ML-r2SCAN+rVV10 with HSE06 band edges gives a film of TiAl(101) on BaO(001) a barrier height Φ_Bn of 0.10 eV.
ML-r2SCAN+rVV10 predicts that a (130)-oriented orthorhombic yttrium zirconium germanide YZrGe₂ surface (space group No. 63) has a surface energy per unit area of 1.33 J m⁻².
ML-r2SCAN+rVV10 with HSE06 band edges predicts that the Ag₂BaSnSe₄(001) (I222)/Sr₃BiN(100) (Pm3̄m) heterojunction has a valence band offset E_v(Ag₂BaSnSe₄) − E_v(Sr₃BiN) of -0.45 eV.
an ML model of a dielectric-dependent hybrid+SOC predicts that a LaAl₀.₂₅Y₀.₇₅O₃/PbTiO₃ heterostructure (substrate: LaSc₀.₂₅In₀.₇₅O₃(001)) (remark: this method failed a lab check) has a conduction band offset E_c(PbTiO₃) − E_c(LaAl₀.₂₅Y₀.₇₅O₃) of -3.26 eV.
ML-r²SCAN predicts that hexagonal Hf-Ni-Cu-Pd compound HfNiCuPd (space group No. 187) has a plasma energy ħω_p of 4.37 eV.
ML-HSE gives amorphous Ga–Ge–Te (16 at.% Ga, 13 at.% Ge and 71 at.% Te) (remark: a learned potential made the glass) an estimated band gap (tail states excluded) of 1.30 eV.
ML-r²SCAN gives BaSbTe3 (space group P212121) a low-frequency dielectric constant of 43.9.
ML-r2SCAN+rVV10 with HSE06 band edges gives a Tl vacancy (VTl) in monoclinic thallium bismuth selenide TlBiSe₃ (space group No. 14) (remark: further charges may be stable) a trap level E_t − E_v (0/-) of 0.03 eV.
ML-GGA-PBEsol predicts that a (331)-oriented cubic Sm-Au-Sn compound SmAu₂Sn surface (space group No. 225) has a WF of 4.10 eV.
ML-r2SCAN+rVV10 predicts that a film of Al(111) on ZnO(101̄0) (remark: this method failed a lab check) has an ideal work of separation (W_sep) of 1.59 J m⁻².
ML-r2SCAN+rVV10 gives amorphous Te-Si-Zr-O (cation ratio Te:Si:Zr = 79:13:8) (remark: a learned potential made the glass) a volumetric mass density of 5.17 g/cc.
ML-HSE06+SOC predicts that an Al₀.₁₂₅Ga₀.₈₇₅As₀.₈₁₂₅P₀.₁₈₇₅/GaAsP (P content 87.5%) heterostructure (substrate: GaAs(001)) (remark: this method failed a lab check) has a conduction band offset E_c(GaAs₀.₁₂₅P₀.₈₇₅) − E_c(Al₀.₁₂₅Ga₀.₈₇₅As₀.₈₁₂₅P₀.₁₈₇₅) of -0.10 eV.
ML-r2SCAN+rVV10 predicts that 2L-NaTi₂O₄(OH) (remark: this method failed a lab check) has an interfacial work of separation of 0.502 J m⁻².
ML-r²SCAN gives trigonal Ba-Mg-Pd-Pt compound Ba₆Mg₁₂Pd₃Pt (space group No. 157) a ΔE_f of -0.32 eV atom⁻¹.
ML-r2SCAN+rVV10 predicts that a film of La(111) on W₂C(111) (remark: this method failed a lab check) has an ideal work of separation (W_sep) of 3.23 J m⁻².
ML-r²SCAN predicts that triclinic As₂Ca₃O₁₂Si₃ (space group No. 1) has a m_e* of 2.12 m_e.
ML-r²SCAN predicts that SiO₂/HfO₂ (amorphous, oxide dipole layer with P/Sm = 75/25) (remark: a learned potential made the glass; this method failed a lab check; the HfO2 is largely crystalline) has a threshold-voltage change (ΔV_TH) of -0.457 V.
ML-HSE gives YSc3Ga4Cu16 (space group Pmm2) an estimated band gap of 0.00 eV.
ML-r²SCAN predicts that Hf3Cr2Ga6 (space group Pmmn) has a bulk modulus B of 114 GPa.
ML-HSE gives orthorhombic strontium cobalt palladium oxide Sr₂CoPdO₆ (space group No. 25) an estimated band gap of 0.00 eV.
ML-r²SCAN predicts that monoclinic Hf-Ti-Co-Bi compound HfTiCo₂Bi₂ (space group No. 6) has an estimated band gap of 1.09 eV.
ML-r2SCAN with HSE06 band edges gives a Ni interstitial (Niᵢ) in monoclinic calcium nickel palladium oxide Ca₂NiPdO₆ (space group No. 12) (at the chemical potential limit most favorable to the defect) (remark: further charges may be stable) a ΔH_f (E_F = E_VBM + E_g/2) of 2.01 eV.
ML-HSE predicts that trigonal barium yttrium telluride Ba₃Y₄Te₉ (space group No. 163) has an estimated band gap of 1.66 eV.
ML-r2SCAN+rVV10 gives 2L-TiTe (remark: this method failed a lab check) an interfacial work of separation of 0.397 J m⁻².